Compound  Space group  Case  Functional  Remark  Result
α-Zr2N2S  -  -  ML-r2SCAN  without LO-TO splitting  top optical phonon 601 cm⁻¹
VCr3Ir12  P4/mmm  (111)-oriented surface  ML-RPBE  -  adsorption energy of HCOO by RPBE -1.4 eV
KLaP2Se6  P2_1/c  -  ML-r2SCAN+rVV10  -  mean electron mass 4 electron masses
CaSnO3/Ba0.5Sr0.5TiO3 interface on SrZr0.75Sn0.25O3(001)  -  -  an ML model of a dielectric-dependent hybrid with spin–orbit coupling  this method failed a lab check  electron barrier from the first layer into the second -0.3 eV
Na2V6Ta3C6O6  C2/m  (001)-oriented surface  ML-r2SCAN  -  surface energy 0.7 J/m²
B2 HoHg(110)/orthorhombic IrGe(001)  -  -  ML-r2SCAN+rVV10  this method failed a lab check  work of separation 3.1 J/m²
Ba2Bi2Te5  P212121  (011) surface  ML-r2SCAN  -  surface energy 0.3 J/m²
tetragonal ZnGeAs2(110)/cubic InP(110)  -  -  ML-r2SCAN+rVV10  this method failed a lab check  work of separation 1.5 J/m²
monolayer SnSe2 on NiTe2  -  -  ML-r2SCAN+rVV10  -  unrelaxed work of separation 0.3 J/m²
KAgC2  P-1  -  ML-r2SCAN  -  mean linear thermal expansion at 300 K 24 ppm/K
face-centered cubic Pt  -  isolated Ga solute atom  ML-r2SCAN  -  heat of solution from its element -1.8 eV
GaNb4O8  F-43m  Va(Nb)^0, Nb-rich chemical potentials  ML-r2SCAN  -  defect formation energy 2.0 eV